Estimated by a model fitted to DFT

estimated HSE06 run on monoclinic HfO2, Lu substituting for Hf and the Na interstitial on neighbouring sites finished: binding energy when E_F lies at mid-gap = 0.33 eV
ML-estimated HSE06 run on wurtzite GaN, Ba on Ga's site next to S on N's site finished: binding energy (positive if they attract) (between neutral defects) = 2.73 eV